Surrogate-model predictions

| crystal | space group | system | functional | result |
|---|---|---|---|---|
| polar orthorhombic HfO2 | - | nearest-neighbor pair of a Li atom at an interstitial site and Fe at a Hf site | estimated HSE06 | binding energy (positive if they attract) (Fe_Hf(-2) + Li_i(+1) → Fe_Hf–Li_i(-1)) 0.98 eV |
| β-Ga2O3 | C2/m | Na on the Ga sublattice with Ag substituting for Ga as its nearest neighbour | surrogate HSE06 | binding energy (Fermi level at the conduction band's bottom) -1.33 eV |
| 4H-SiC | P63mc | Li_i defect directly beside a single F atom replacing C | estimated HSE06 | binding energy (Fermi level at the conduction band's bottom) 2.12 eV |
| crystalline InGaZnO4, with Ga and Zn ordered in rows | - | nearest-neighbour configuration of substitutional Si on the In site and Na occupying one Ga site | surrogate HSE06 | binding energy (positive if they attract) (between neutral defects) 3.18 eV |